ML estimates for known or invented materials:

We ran ML-r²SCAN+rVV10 on a Pnma SrRuO3 (100)/R-3m NaHF2 (01-12) stack (remark: this method failed a lab check) and found that its work of separation is 0.99 J/m².
We ran ML-r²SCAN+rVV10 on a Fm-3m KCl (100)/Pm-3m YAg (110) stack (remark: this method failed a lab check) and found that its work of separation is 0.54 J/m².